These calculated values have been blurred a little, so none is exact.

In the case of the (Mg_Ga–S_O) defect complex in beta-Ga₂O₃ (C2/m) (remark: S_O(+4) may not be converged; the host may rearrange around S_O(+4)), the complex binding energy (> 0 is attractive) for Mg_Ga⁻¹ + S_O⁺⁴ → (Mg_Ga-S_O)⁺³ from approximate r²SCAN is 2.23 eV.
In the approximate r²SCAN description of the (Ba_Hf–Sc_Hf) defect complex in monoclinic HfO₂ (remark: the host may rearrange around Ba_Hf–Sc_Hf(-1); the host may rearrange around Ba_Hf(0)), the complex binding energy (> 0 is attractive) for Ba_Hf⁰ + Sc_Hf⁻¹ → (Ba_Hf-Sc_Hf)⁻¹ is about 0.8 eV.
We consider Mg on Zn's site next to a vacancy of O in InGaZnO4 (P2/m, an ordered alloy), for which the approximate PBE0 complex binding energy (> 0 is attractive) for Mg_Zn⁰ + V_O⁺² → (Mg_Zn-V_O)⁺² is 0.01 eV.
Property: complex binding energy (> 0 is attractive) for Mg_Si⁰ + N_O⁺¹ → (Mg_Si-N_O)⁺¹; system: the (Mg_Si–N_O) defect complex in alpha-quartz SiO₂ (P3₂21) (remark: Mg_Si–N_O can rearrange into a lower defect; the host may rearrange around Mg_Si(0)); approximate r²SCAN value: 3.05 eV.
Property: complex binding energy (> 0 is attractive) for Ga_Si⁻¹ + Hᵢ⁻¹ → (Ga_Si-Hᵢ)⁻²; system: the (Ga_Si–Hᵢ) defect complex in 4H-SiC (P6₃mc); approximate r²SCAN value: about -0.4 eV.
When the (C_S–V_S) defect complex in 2H-WS₂ (P6₃/mmc) is treated with approximate r²SCAN, the complex binding energy (> 0 is attractive) for C_S⁰ + V_S⁰ → (C_S-V_S)⁰ is 1.1 eV.
The complex binding energy (> 0 is attractive) for S_C⁺² + Fᵢ⁻¹ → (S_C-Fᵢ)⁺¹ that approximate HSE assigns to the (S_C–Fᵢ) defect complex in 4H-SiC is 1.34 eV.
Evaluating the complex binding energy (> 0 is attractive) for C_O⁺⁶ + N_O⁺¹ → (C_O-N_O)⁺⁷ for the (C_O–N_O) defect complex in ordered Hf₀.₅Zr₀.₅O₂ (Pc, alloy in an ordered configuration) (remark: the host may rearrange around C_O–N_O(+7); C_O–N_O(+7) may not be converged; the host may rearrange around C_O(+6); C_O(+6) may not be converged; a level of C_O–N_O may be missing) with approximate r²SCAN gives 0.51 eV.
Note that the approximate HSE complex binding energy (> 0 is attractive) for Zr_Y⁻¹ + Zr_Y⁰ → (Zr_Y-Zr_Y)⁻¹ for the (Zr_Y–Zr_Y) defect complex in cubic Y₂O₃ is 0.24 eV.
Q: What is the approximate HSE complex binding energy (> 0 is attractive) for Fermi energy at the conduction band edge for the (C_Ga–In_Ga) defect complex in wurtzite GaN? A: about 0.03 eV.
